Calculated results with some random noise added

formula  space group  system  method  remark  result
monoclinic HfO₂  No. 14  Sr–Al defect pair (Sr_Hf–Al_Hf)  approximate HSE06 hybrid DFT  the host may rearrange around Al_Hf–Sr_Hf(-1)  charge-state transition level (-/3-) referenced to the VBM 1.82 eV
α-quartz SiO₂  No. 154  Sn–B defect pair (Sn_Si–B_Si)  approximate HSE06 hybrid DFT  the host may rearrange around B_Si–Sn_Si(+1)  charge-state transition level (+/0) referenced to the VBM -0.02 eV
alpha-Al₂O₃  No. 167  vacancy–Cl defect pair (V_Al–Cl_O)  approximate HSE06 hybrid DFT  Cl_O–v_Al can rearrange into a lower defect  charge-state transition level (+/0) referenced to the VBM 1.6 eV
4H-SiC  -  Ti–As defect pair (Ti_Si–As_Si)  approximate HSE06 hybrid DFT  -  charge-state transition level (+/0) referenced to the VBM 2.63 eV
rutile (TiO₂)  -  Mg-on-Ti substitution  approximate HSE06 hybrid DFT  sensitive to the host's soft mode  charge-state transition level (0/2-) referenced to the VBM 0.11 eV
wurtzite AlN  -  Ti–C defect pair (Ti_Al–C_N)  approximate HSE06 hybrid DFT  C_N–Ti_Al(+4) may not be converged  charge-state transition level (4+/+) referenced to the VBM 0.2 eV
zinc-blende GaAs  F-43m  Ga on As's site next to a vacancy of As  approximate HSE06 hybrid DFT  Ga_As–v_As can rearrange into a lower defect  charge-state transition level (+/0) referenced to the VBM -0.08 eV
B3 AlAs  -  O-on-As substitution  approximate HSE06 hybrid DFT  -  charge-state transition level (+/0) referenced to the VBM 1.19 eV